At the ML-DFT-r2SCAN level, Fr2AuAs (space group R-3) shows a hole mass of 1.7 m_0.
At the ML-DFT-r2SCAN level, barium chlorophosphate (space group P6_3/m, #176) shows a hole mass of 7 m_0.
According to ML-DFT-r2SCAN, CsRbBe2H6 (space group C2/c, #15) has a hole mass of 2.5 m_0.
According to ML-DFT-r2SCAN, Ga4Si3O12 (space group I-42d, #122) has a hole mass of 8 m_0.
According to ML-DFT-r2SCAN, sodium disilicate (space group Pbam, #55) has a hole mass of 7 m_0.
At the ML-DFT-r2SCAN level, H4B9S9 (space group P63/m) shows a hole mass of 4 m_0.
According to ML-DFT-r2SCAN, Bi3S4Br (space group C2/m, #12) has a hole mass of 1.0 m_0.
At the ML-DFT-r2SCAN level, Ag2HgP2O7 (space group P-1, #2) shows a hole mass of 4 m_0.
According to ML-r2SCAN+rVV10, Al3InGa8Os4 (space group P-1) has a hole mass of 0.4 m_0.
According to ML-r2SCAN+rVV10, C8HN4O2Cs (space group P21/c) has a hole mass of 5 m_0.
At the ML-DFT-r2SCAN level, BeTe5O11 (space group C2/c, #15) shows a hole mass of 2.5 m_0.
At the ML-r2SCAN+rVV10 level, CaPrCrO4 (space group P-1, #2) shows a hole mass of 5 m_0.
According to ML-r2SCAN+U+rVV10, Na6CoH8 (space group I2_13, #199) has a hole mass of 12 m_0.
According to ML-DFT-r2SCAN, KInAs2O7 (space group P-1) has a hole mass of 8 m_0.
According to ML-DFT-r2SCAN, Ca2HfO4 (space group P4_2/ncm, #138) has a hole mass of 4 m_0.
According to ML-r2SCAN+rVV10, Pb4SeBr6 (space group Cm, #8) has a hole mass of 1.6 m_0.
At the ML-r2SCAN+rVV10 level, C12H12AlBrCdN8 (space group P4/n, #85) shows a hole mass of 8 m_0.
At the ML-DFT-r2SCAN level, silver ditungstate (space group I-42d, #122) shows a hole mass of 4 m_0.
At the ML-r2SCAN+rVV10 level, K2SnSe2S (space group C2/m, #12) shows a hole mass of 1.6 m_0.
According to ML-DFT-r2SCAN, Ca3TiGeMo2O13 (space group C2/c) has a hole mass of 5 m_0.
According to ML-r2SCAN+rVV10, CaAcAgTe3 (space group P2_1/m, #11) has a hole mass of 0.7 m_0.
According to ML-DFT-r2SCAN, Li4BeN2 (space group R-3m, #166) has a hole mass of 1.7 m_0.
At the ML-DFT-r2SCAN level, Ba3HfO7 (space group Pm, #6) shows a hole mass of 4 m_0.
According to ML-r2SCAN+rVV10, Zn4TeSe2S (space group I-42m, #121) has a hole mass of 0.6 m_0.